| formula | symmetry | theory | bulk modulus [GPa] |
|---|---|---|---|
| Ti4CrSi3 | I4/mcm | ML-DFT (r2SCAN) | 147 |
| Be2Zn5Bi6S16 | R-3 | ML-DFT (r2SCAN) | 46.2 |
| W2Co4SnGa | P4/mmm, tetragonal | ML-DFT (r2SCAN) | 226 |
| V4Ru10AlB4 | P-42m, tetragonal | ML-DFT (r2SCAN) | 296 |
| ZrScNb13AlIr5 | I4mm, tetragonal | ML-DFT (r2SCAN) | 201 |
| YTmTi2Bi2C6S3 | P21/m, monoclinic | ML-DFT (r2SCAN) | 75 |
| MgBi2VIr2Ga2 | P-4m2, tetragonal | ML-DFT (r2SCAN) | 107 |
| YTh2B6C3 | P6/mmm, hexagonal | ML-DFT (r2SCAN) | 191 |
| Nb5Ga3Si3Mo5 | R3, rhombohedral | ML-DFT (r2SCAN) | 205 |
| Ra3Cr2GaN4 | Cm, monoclinic | ML-DFT (r2SCAN) | 53 |
| Cs9FeBiMo6O27 | P-1, triclinic | ML-r²SCAN+U | 22.4 |
| Hf13Ta2WB9N7 | P4/mmm, tetragonal | ML-DFT (r2SCAN) | 260 |